Neural-network predictions for real and hypothetical materials (not simulated directly):

Ba2La3InAl5 (#187) was studied in ML-r²SCAN, where its absorption cross section per unit volume of a small sphere in water from 400 to 700 nm equals 16 μm²/μm³. AlTiCo2 (P4/mmm) was studied in ML-r²SCAN, where its absorption cross section per unit volume of a small sphere in water from 400 to 700 nm equals 8.2 μm²/μm³.